# Values estimated by a neural network for materials that may not exist

Formula; Space group; System; Method; Result
Li8Fe4Si3SbO16; C2221; (101) surface, from the bulk band edges; ML-r2SCAN+U; ionization potential 4.1 eV
P63/mmc YCuO2(10-10) on P42/mnm MgF2(100); -; -; ML-r2SCAN+rVV10 with HSE06 band edges; valence offset (film less substrate) 5.2 eV